Estimated by a model fitted to DFT

Compound & Functional & Work of separation [J/m²] \\
\hline
HoTl(110) [Pm-3m]/NdTe(100) [Fm-3m] & ML-estimated r2SCAN+rVV10 & 1.18 \\